Estimated by a model fitted to DFT

According to ML-HSE06, a Mn interstitial defect paired with Hf replacing Al (Mn_i–Hf_Al) in sapphire (Al2O3) (remark: shallow levels aren't counted) has a transition level above valence band (-1/-2) of 7.75 eV. At the ML-estimated HSE06 level, B on C's site next to interstitial N in 4H-SiC (space group P63mc) (remark: shallow levels aren't counted) shows a transition level above valence band (0/-1) of 2.34 eV. At the ML-HSE06 level, Re on Sn's site next to interstitial H in α-SnO (space group P4/nmm) (remark: shallow levels aren't counted) shows a transition level above valence band (+3/+2) of 0.01 eV. According to ML-predicted HSE06, a Li interstitial defect paired with Mg replacing Al (Li_i–Mg_Al) in AlN (remark: shallow levels aren't counted) has a transition level above valence band (+1/0) of 0.17 eV. At the estimated HSE06 level, Re replacing Zr paired with Mg replacing Zr (Re_Zr–Mg_Zr) in monoclinic ordered Hf0.5Zr0.5O2 (space group Pc) (an ordered alloy) (remark: shallow levels aren't counted) shows a transition level above valence band (-4/-5) of 5.39 eV. According to ML-estimated HSE06, Ca on B's site next to interstitial N in h-BN (space group P63/mmc) (remark: shallow levels aren't counted) has a transition level above valence band (-1/-2) of 3.89 eV. According to estimated HSE06, Be replacing W paired with Al replacing W (Be_W–Al_W) in 2H-WSe2 (space group P63/mmc) (remark: shallow levels aren't counted) has a transition level above valence band (0/-1) of 0.32 eV. According to estimated HSE06, Nb replacing Ti paired with Li replacing Ti (Nb_Ti–Li_Ti) in rutile (TiO2) (remark: shallow levels aren't counted) has a transition level above valence band (+1/0) of 0.29 eV. At the estimated HSE06 level, interstitial Cu next to interstitial H in monoclinic HfO2 (space group P21/c) (remark: shallow levels aren't counted) shows a transition level above valence band (+2/0) of 3.64 eV. At the estimated HSE06 level, Pd on Si's site next to interstitial Co in diamond cubic Si (space group Fd-3m) (remark: shallow levels aren't counted) shows a transition level above valence band (0/-1) of 0.89 eV. At the ML-estimated HSE06 level, interstitial H next to interstitial K in α-quartz SiO2 (space group P3221) (remark: shallow levels aren't counted) shows a transition level above valence band (+2/0) of 3.71 eV. According to surrogate HSE06, Ag on Zn's site next to Hf on Zn's site in zinc-blende ZnSe (space group F-43m) (remark: shallow levels aren't counted) has a transition level above valence band (+1/0) of 2.28 eV. At the estimated HSE06 level, a Ga vacancy paired with Cl replacing Sb (V_Ga–Cl_Sb) in GaSb (remark: shallow levels aren't counted) shows a transition level above valence band (0/-1) of 0.18 eV. According to estimated HSE06, Mg on La's site next to interstitial Li in hexagonal La2O3 (space group P-3m1) (remark: shallow levels aren't counted) has a transition level above valence band (0/-1) of 5.2 eV. According to ML-estimated HSE06, a Mn interstitial defect paired with Nb replacing Ga (Mn_i–Nb_Ga) in GaP (remark: shallow levels aren't counted) has a transition level above valence band (+2/+1) of 0.58 eV. According to ML-predicted HSE06, O replacing P paired with Hf replacing In (O_P–Hf_In) in InP (remark: shallow levels aren't counted) has a transition level above valence band (+2/+1) of 0.77 eV. According to ML-HSE06, K on Ge's site next to a vacancy of Ge in zinc-blende SiGe (space group F-43m) (an ordered alloy) (remark: shallow levels aren't counted) has a transition level above valence band (+1/0) of 0.28 eV. According to surrogate HSE06, a Mn interstitial defect paired with B replacing In (Mn_i–B_In) in bixbyite In2O3 (space group Ia-3) (remark: shallow levels aren't counted) has a transition level above valence band (+3/+2) of 1.5 eV. According to ML-HSE06, Y replacing Zr paired with W replacing Zr (Y_Zr–W_Zr) in baddeleyite (ZrO2) (remark: shallow levels aren't counted) has a transition level above valence band (-1/-2) of 5.01 eV. According to estimated HSE06, a F interstitial defect paired with Ag replacing Zn (F_i–Ag_Zn) in sphalerite (ZnS) (remark: shallow levels aren't counted) has a transition level above valence band (+1/0) of 0.01 eV. At the surrogate HSE06 level, a C interstitial defect paired with Fe replacing Si (C_i–Fe_Si) in sinoite (Si2N2O) (remark: shallow levels aren't counted) shows a transition level above valence band (+1/0) of 1.4 eV. At the ML-estimated HSE06 level, a K interstitial defect paired with Sn replacing Zn (K_i–Sn_Zn) in ZnO (remark: shallow levels aren't counted) shows a transition level above valence band (+2/+1) of 2.01 eV. At the ML-HSE06 level, Mo replacing Ca paired with Mg replacing Ca (Mo_Ca–Mg_Ca) in alpha-CaF2 (remark: shallow levels aren't counted) shows a transition level above valence band (-2/-3) of 9.41 eV. At the estimated HSE06 level, Ca on Ga's site next to Lu on Ga's site in InGaZnO4 (space group P2/m) (an ordered alloy) (remark: shallow levels aren't counted) shows a transition level above valence band (0/-1) of 0.61 eV.